| Compound | Case | Method | Defect formation energy E_form of a closely spaced antisite pair [eV] |
|---|---|---|---|
| quadruple perovskite strontium copper titanate | (Cu_Ti + Ti_Cu) defect complex, charge: 0 | ML-DFT-r2SCAN | 1.31 |